Calculated results with some random noise added

formula; symmetry; system; functional; remark; result
wurtzite GaN; -; substitutional Fe on the Ga sublattice beside an As_N substitution; approximate HSE06; -; complex binding energy, As_N(+1) + Fe_Ga(0) + h⁺ → As_N–Fe_Ga(+2) 1.24 eV
HfZrO4; Pc; 1NN complex of substitutional Y on the Zr site with Y at a site normally held by Zr, an ordered alloy; approximate HSE06; -; binding energy (positive if they attract) (between neutral defects) 0.76 eV
monoclinic HfO2; P21/c; C on O's site next to W on Hf's site; approximate HSE06; "the host may rearrange around C_O–W_Hf(+8); C_O–W_Hf(+8) may not be converged; the host may rearrange around C_O–W_Hf(+7); C_O–W_Hf(+7) may not be converged; C_O–W_Hf can rearrange into a lower defect"; transition level above valence band (+8/+7) 1.39 eV
4H-SiC; P63mc; B on C's site next to O on C's site; approximate HSE06; -; neutral binding energy 2.27 eV
α-quartz SiO2; -; P on Si's site next to Zr on Si's site; approximate HSE06; the host may rearrange around P_Si–Zr_Si(-1); binding energy (attraction positive) for P_Si(-1) + Zr_Si(0) → P_Si–Zr_Si(-1) 1.59 eV
wurtzite AlN; -; B on Al's site next to a vacancy of Al; approximate HSE06; B_Al–v_Al can rearrange into a lower defect; transition level above valence band (+1/0) 0.8 eV
Al2O3; -; interstitial Ru, q = +2, corundum; approximate r2SCAN; At the highest saddle the closed shell isn't the lowest electronic state; energy barrier for diffusion (excluding formation) (along [0 0 1]) 4.6 eV